Surrogate-model predictions

estimated HSE06 run on monoclinic Ga2O3, Mn(i)-As(Ga) complex (remark: shallow levels aren't counted) finished: E(5+/4+) - E_VBM = 0.78 eV